Estimates, from a fitted model

ML-estimated band gap [eV]
Zn2.87Nd0.13O4, 2.65
TbOSbSe2, 0.86
BaLiPS4, 3.82
CsGd0.9La0.1O2, 4.43
Au2F8Ni0.95Zn0.05, 2.93
CaBe3O3.2S0.8, 5.44
Zn2GaAgO4 (No. 31), 2.21
SiTe3 (P21/m), 0.83
AgAlGeS4, 3.08
AlGeSe, 1.70
Cs1.7K0.3In2Cl6, 3.04
PdH6C4S6, 2.36
LiPSe2, 1.55
Cu1.96S0.95Se0.05, 1.96
Li6Mg3C2Cl20, 6.64
KRb2InCl6, 4.55